| compound | symmetry | case | functional | remark | result |
|---|---|---|---|---|---|
| LaY$_3$(BO$_3$)$_4$ (10$\bar{1}$4) | R32 | from the bulk band edges | ML-r2SCAN | - | ionization energy 6.40 eV |
| YCuAu | P$\bar{6}$m2 | - | ML-r2SCAN | - | energy of formation -0.59 eV/atom |
| BaPt2AgFe | I-4m2 | - | ML-r2SCAN | - | shear modulus 27.4 GPa |
| Ca$_3$Al$_2$As$_4$ | C2/c | Ca vacancy diffusion, ion charge: 2, path: the easiest | ML-r2SCAN+rVV10 on a learned potential's paths | - | migration barrier 0.92 eV |
| LaMgB$_5$O$_{10}$ | P2$_1$/c | - | ML-r2SCAN | - | mean lattice thermal conductivity with one isotope of each element at 300 K by the Boltzmann equation in r2SCAN 5.7 W/(m K) |
| In$_{0.25}$Ga$_{0.75}$As$_{0.1875}$Sb$_{0.8125}$/InAsSb (18.75% Sb) heterostructure, coherently strained to (110)-oriented InP | - | - | ML-HSE06+SOC | this method failed a lab check | hole barrier from the first layer into the second 0.37 eV |
| amorphous Si66Y25La9 oxynitride with 22% N | - | - | ML-r2SCAN | a learned potential made the glass | estimated gap with tail states 3.65 eV |
| Ti$_2$CCl$_2$/1L BiOCl contact | - | - | ML-r2SCAN+rVV10 with HSE06 band edges | this method failed a lab check | electron barrier 0.04 eV |
| Y$_3$Mg$_2$Zn$_2$ | C2/m | - | ML-r2SCAN | - | plasma frequency 2.95 eV |
| monolayer BiOBr on ZrC(100) | - | - | ML-r2SCAN+rVV10 with HSE06 band edges | this method failed a lab check | electron barrier -0.47 eV |
| Sc$_2$O$_3$-Ta$_2$O$_5$-TiO$_2$-Al$_2$O$_3$ glass (molar ratio 24.8:24:34.7:16.5) | - | - | ML-r2SCAN | a learned potential made the glass | static dielectric constant 18.9 |
| KNbSe(PSe$_4$) | P2$_1$2$_1$2$_1$ | - | ML-r2SCAN+U | - | mean electron mass 2.07 m_e |
| AcSe$_3$ | P$\bar{4}$2$_1$m | substitutional P on the Se site | ML-r2SCAN+rVV10 with HSE06 band edges | further charges may be stable | transition level above valence band (+1/0) 0.27 eV |
| two-layer Mn$_2$BiTe$_2$ slab | - | - | ML-r2SCAN+rVV10 | this method failed a lab check | work of separation 0.408 J/m² |
| Zr$_5$Sn$_3$P | R3 | - | ML-r2SCAN, from the Fermi surface | - | mean plasma frequency 2.38 eV |
| CaMo$_4$O$_{12}$ | P1 | - | ML-r2SCAN+U and HSE06 | - | static permittivity 36.2 |
| BaSnO$_3$/Y$_{0.5}$Bi$_{0.5}$Sc$_{0.25}$Lu$_{0.75}$O$_3$ heterostructure, coherently strained to (001)-oriented LaInO$_3$ | - | - | an ML model of a dielectric-dependent hybrid+SOC | this method failed a lab check | electron barrier from the first layer into the second 2.62 eV |
| BaCuSeF (102) | P4/nmm | - | ML-RPBE | - | adsorption energy of H by RPBE 1.08 eV |
| Ca$_2$HoTe$_3$RhPbSe (010) | P1 | - | ML-r2SCAN | - | surface energy 0.50 J/m2 |
| P impurity in Al at T = 650 K | - | - | ML-r2SCAN | - | free energy of segregation to grain boundaries -0.58 eV |
| MgTiO$_3$ | R$\bar{3}$ | substitutional Ni on the Mg site | ML-HSE06 | further charges may be stable | transition level above valence band (+1/0) 1.25 eV |
| Si$_3$N$_4$ | P6$_3$/m | substitutional Al on the Si site | ML-HSE06 | further charges may be stable | transition level above valence band (0/-1) 0.53 eV |
| YZr2Si | P42/n | - | ML-r2SCAN | - | shear modulus 48.9 GPa |
| Co$_2$Y$_9$ (101) | P2$_1$/c | - | ML-r2SCAN | - | work function 3.08 eV |
| V$_2$Y | P4mm | - | ML-r2SCAN | - | plasma frequency 2.45 eV |
| Pd$_3$PtRh$_3$Au | P1 | - | ML-r2SCAN | - | estimated band gap 0.00 eV |
| Ni$_{20}$Pd$_3$B$_6$ | Fm$\bar{3}$m | - | ML-r2SCAN | - | energy of formation -0.18 eV/atom |
| SrNb$_2$O$_6$(010) on SiSe$_2$(010) | - | - | ML-r2SCAN+rVV10 with HSE06 band edges | - | valence offset (film less substrate) -1.06 eV |
| Sb impurity in Au at T = 700 K | - | - | ML-r2SCAN | - | free energy of segregation to grain boundaries -0.34 eV |
| two-layer ThSeTe slab | - | - | ML-r2SCAN+rVV10 | this method failed a lab check | work of separation 0.278 J/m² |
| Mn$_2$Fe$_4$NiPtO$_{12}$ | P321 | - | ML-r2SCAN+U and HSE06 | - | static permittivity 16.0 |
| V$_2$GaBa$_2$ | I$\bar{4}$m2 | neutral vacancy on the Ga sublattice, Ga-rich growth conditions | ML-r2SCAN | - | defect formation energy 2.00 eV |